All values below are estimates from a machine-learned model of what the named method would give, not calculations or measurements. Some random noise has been added.

ML-DFT-r2SCAN interface segregation energy (lowest-energy interface site minus semiconductor bulk site) for the selenium-on-Si substitution at the buried interface of GdSi (FeB type)-covered SiGe(110) (remark: an idealized interface): -4.60 eV.
As for one tungsten atom in an interstitial position at the Si(001) face beneath a layer of Ti (remark: an idealized interface), the interfacial dopant segregation energy with ML-DFT-r2SCAN comes out at -3.69 eV.
In this work, the energy of segregation (dopant at the optimal interface site minus dopant in the semiconductor) for WGe2 (MoSi2 type) on Si(001) with boron on the Si sublattice at the interface (remark: an idealized interface) at the ML-DFT-r2SCAN level is -1.0 eV.
For a system consisting of a layer of Ag(111) on a substrate of ZrO2(001) (tetragonal zirconia structure) with 1.2e15 chromium atoms per square centimetre sandwiched between them (remark: this method failed a lab check: a work of adhesion's change between two substrates), the ML-r2SCAN+rVV10 relaxed work of separation (impurity left on the energetically preferred surface) is about 2.0 J m-2.
Note on carbon occupying one Ge site at the Ge(001) face beneath a layer of Gd3Si5 (remark: an idealized interface): segregation energy per atom (most stable interface position minus a position inside the semiconductor) with ML-DFT-r2SCAN is -2.5 eV.
The ML-DFT-r2SCAN prediction for the interfacial work of separation (both surfaces relaxed, impurity retained by the one that binds it more strongly) of the Au(111)/Ga2O3(11-20) (corundum structure) interface with an amount of carbon equivalent to 0.82 ML (remark: not checked against measurements) is about 0.24 J m-2.
According to ML-DFT-r2SCAN, the bulk-to-interface segregation energy for the TaB2/Si(001) heterointerface hosting a single antimony atom replacing Si (remark: an idealized interface) equals about -0.5 eV.
ML-DFT-HSE06 puts the association energy (positive means attraction) for neutral defects for interstitial Pd complexed with a Sb-on-Si substitution (Pdᵢ–Sb_Si) in zinc-blende SiGe (modeled as an ordered alloy) at 0.2 eV.
If you need the binding energy Eb (> 0 is attractive) for neutral defects for a Cr–Se defect pair (Cr_i–Se_As) in zinc-blende GaAs, ML-DFT-HSE06 gives about 0.32 eV.
Question: For S substituting for O next to a B interstitial defect in rutile GeO2, what is the binding energy (positive if they attract) (between neutral defects) in ML-DFT-HSE06? Answer: -0.25 eV.
The value we adopt for the ML-DFT-r2SCAN relaxed work of separation (cost per unit area of detaching the film, with the impurity on the more favourable face) of Pt(111) bonded to PtCoO2(01-12) (delafossite type) with chlorine at 1/4 monolayer coverage in between (remark: not checked against measurements) is 0.6 J m-2.
Turning to Pd on Ge's site next to interstitial W in zinc-blende SiGe (F-43m, an ordered alloy), the ML-DFT-HSE06 complex binding energy (energy cost of separating the pair) for neutral defects amounts to 2.0 eV.
According to ML-DFT-r2SCAN, the interface segregation energy (lowest-energy interface site minus semiconductor bulk site) for the phosphorus-on-Ge substitution at the plane of contact between NbSi2 and Ge(110) (remark: an idealized interface) equals -1.6 eV.
In ML-DFT-HSE06, the binding energy (positive if they attract) (between neutral defects) associated with a C–Sc defect pair (C(O)–Sc(i)) in rutile GeO2 (P4_2/mnm, tetragonal) is about 3.1 eV.
Property: E_bind (> 0 is attractive) for neutral defects; system: interstitial N next to interstitial Sc in wurtzite GaN (P63mc); ML-DFT-HSE06 value: 3.4 eV.
With exchange and correlation described by ML-DFT-HSE06, the total vacancy-dopant binding energy for the Te2BV complex in diamond cubic Si (Fd-3m) (remark: all defects neutral) is 6.43 eV.
Based on ML-DFT-HSE06, the binding energy (positive means attraction) for neutral defects for a defect pair of the oxygen interstitial and an antimony-on-silicon substitution in zinc-blende SiGe (F4̄3m, ordered mixed crystal) is estimated at 0.4 eV.
In the case of the TiN(001)-on-ZrO2(-111) (baddeleyite structure) interface carrying oxygen at a coverage of 1/2 ML (remark: this method failed a lab check: a work of adhesion's change between two substrates), the relaxed work of separation from ML-r2SCAN+rVV10 is 0.3 J m-2.
